Machine-learning estimates, not calculations

With surrogate r2SCAN+rVV10, we obtain for tetragonal Mo₃B₂(110) on monoclinic MgWO₄(010) (remark: this method failed a lab check: work of separation) a work of separation of 1.23 J/m².